Output of a DFT surrogate for real and hypothetical materials.

With ML-r2SCAN+rVV10, we obtain for a-Hf0.52K0.48O1.28 (remark: a learned potential made the glass) a formation energy of -3.2 eV/atom. Calculations on a-Hf0.79La0.12Ti0.09O1.94 with ML-r2SCAN+rVV10 (remark: a learned potential made the glass) yield a formation energy of -3.7 eV/atom. With ML-r2SCAN+rVV10, we obtain for a-GaInZnOx (Ga:In:Zn = 44:31:25) (remark: a learned potential made the glass) a formation energy of -1.8 eV/atom. Calculations on a-Se0.73Sn0.15Te0.12 with ML-r2SCAN+rVV10 (remark: a learned potential made the glass) yield a formation energy of -0.1 eV/atom. With ML-r2SCAN+rVV10, we obtain for a-Se0.44As0.34S0.22 (remark: a learned potential made the glass) a formation energy of 0.0 eV/atom. With ML-r2SCAN+rVV10, we obtain for amorphous Si72Al21B7 oxynitride with 42% N (remark: a learned potential made the glass) a formation energy of -2.1 eV/atom. With ML-r2SCAN+rVV10, we obtain for a-Sn0.86Al0.14O1.93 (remark: a learned potential made the glass) a formation energy of -1.9 eV/atom. With ML-r2SCAN+rVV10, we obtain for a-Te0.59Sb0.3As0.11 (remark: a learned potential made the glass) a formation energy of 0.0 eV/atom. Calculations on amorphous silicon hafnium oxynitride (Hf/(Si+Hf) = 0.05, N/(N+O) = 0.34) with ML-r2SCAN+rVV10 (remark: a learned potential made the glass) yield a formation energy of -2.2 eV/atom. With ML-r2SCAN, we obtain for Co0.57Hf0.25Y0.18 amorphous alloy (remark: a learned potential made the glass) a formation energy of -0.1 eV/atom. Calculations on Mo0.55Hf0.32B0.13 amorphous alloy with ML-r2SCAN (remark: a learned potential made the glass) yield a formation energy of 0.0 eV/atom. With ML-r2SCAN, we obtain for amorphous Zr62W22Y16 (remark: a learned potential made the glass) a formation energy of 0.2 eV/atom. Calculations on amorphous Zr56Nb31Te8Ti5 oxide with ML-r2SCAN+rVV10 (remark: a learned potential made the glass) yield a formation energy of -3.2 eV/atom. Calculations on a-Te0.71Ti0.29O2 with ML-r2SCAN+rVV10 (remark: a learned potential made the glass) yield a formation energy of -1.7 eV/atom. Calculations on amorphous Sb22Te49Se29 with ML-r2SCAN+rVV10 (remark: a learned potential made the glass) yield a formation energy of 0.0 eV/atom. Calculations on amorphous Fe86B14 oxide with ML-r2SCAN+rVV10 (remark: a learned potential made the glass) yield a formation energy of -2.1 eV/atom.